Surrogate-model predictions

silicon-I, (Mn_i + Sb_Si) complex by estimated HSE06 hybrid DFT (remark: shallow levels aren't counted) => transition level ε(+1/0) measured from the VBM 1.01 eV
zinc-blende ZnSe [F-43m], Si on Se's site next to interstitial H by ML-predicted HSE06 hybrid DFT => E_bind for Si_Se^{-2} + H_i^{+1} -> (Si_Se-H_i)^{-1} (positive means attraction) 1.9 eV
wurtzite gallium nitride, (Te_N + Al_Ga) complex by surrogate HSE06 hybrid DFT => E_bind for Fermi level at the conduction band minimum (positive means attraction) 0.04 eV
monoclinic ZrO2 [P21/c], Ba on Zr's site next to Ti on Zr's site by surrogate HSE06 hybrid DFT => E_bind for Fermi level in the middle of the gap (positive means attraction) 0.68 eV
zinc-blende ZnTe, Sb_i diffusion, 3+ charge state by ML-HSE06 hybrid DFT => migration barrier 1.14 eV
m-hafnium oxide, (Sr_Hf + Al_Hf) complex by estimated HSE06 hybrid DFT (remark: shallow levels aren't counted) => transition level ε(-1/-3) measured down from the CBM 3.71 eV
diamond-cubic germanium, vacancy-assisted diffusion of substitutional Na on Ge sites, 2- charge state by ML-predicted r2SCAN meta-GGA => migration barrier 1.68 eV
4H-silicon carbide, vacancy-assisted diffusion of substitutional Ni on Si sites, 2- charge state by ML-estimated r2SCAN meta-GGA => migration barrier 3.39 eV